Surrogate-model predictions

| formula | symmetry | system | theory | binding energy (positive if they attract) (Fermi level at the conduction band's bottom) [eV] |
|---|---|---|---|---|
| monoclinic HfO2 | P21/c | Nb on Hf's site next to Ti on Hf's site | ML-HSE06 | -0.35 |